Values estimated by a neural network (not first-principles results):

| Formula | Method | Remark | Young's modulus [GPa] |
|---|---|---|---|
| amorphous Ga₂O₃-doped SnO₂ (6.4 mol% Ga₂O₃) | ML-r2SCAN+rVV10 | a learned potential made the glass | 129 |
| a-Ti₀.₈₆Al₀.₁₄O₁.₂₄N₀.₄₆ | ML-r2SCAN+rVV10 | a learned potential made the glass | 155 |
| a-Si₀.₅₄Nb₀.₄₆O₀.₇₁N₁.₀₂ | ML-r2SCAN+rVV10 | a learned potential made the glass | 140 |
| amorphous Co66P34 oxide | ML-r2SCAN+rVV10 | a learned potential made the glass | 70 |
| a-Se₆₁Ga₂₁Ba₁₈ | ML-r2SCAN+rVV10 | a learned potential made the glass | 27.2 |
| a-Zr₀.₆₁Hf₀.₃₉O₁.₃₁N₀.₄₆ | ML-r2SCAN+rVV10 | a learned potential made the glass | 152 |
| a-As₅₇Sn₃₅S₈ | ML-r2SCAN+rVV10 | a learned potential made the glass | 42.3 |
| amorphous C65Si19H16 at 1.986 g/cm³ | ML-r2SCAN+rVV10 | a learned potential made the glass | 133 |
| Zr₅₈Y₄₂ metallic glass | ML-r2SCAN | a learned potential made the glass; the modulus is about 15% above a fully relaxed glass's | 49.2 |
| amorphous Ge14Se67S19 | ML-r2SCAN+rVV10 | a learned potential made the glass | 11.6 |
| a-SiO₂-Al₂O₃-ZrO₂ (27.4 mol% Al₂O₃ and 7.6 mol% ZrO₂, balance SiO₂) | ML-r2SCAN+rVV10 | a learned potential made the glass | 90 |
| a-SiO₂-Al₂O₃-MgO-Sc₂O₃ (16.5 mol% MgO, 10.6 mol% Al₂O₃ and 7.1 mol% Sc₂O₃, balance SiO₂) | ML-r2SCAN+rVV10 | a learned potential made the glass | 87 |